Surrogate-model predictions

ML-predicted HSE run on hafnia (HfO₂) (No. 29), Li_Hf–Sc_Hf (remark: shallow levels aren't counted) finished: transition level above valence band (0/-1) = 1.13 eV
surrogate HSE run on β-gallium(III) oxide (No. 12), Fe_Ga–Sc_Ga (remark: shallow levels aren't counted) finished: transition level above valence band (0/-1) = 3.74 eV
estimated HSE run on monoclinic zirconium dioxide, B_Zr–W_Zr (remark: shallow levels aren't counted) finished: transition level above valence band (+1/0) = 3.31 eV
estimated HSE run on ordered Hf₀.₅Zr₀.₅O₂ (No. 7), Ta_Zr–Mnᵢ, ordered alloy (remark: shallow levels aren't counted) finished: transition level above valence band (0/-1) = 4.79 eV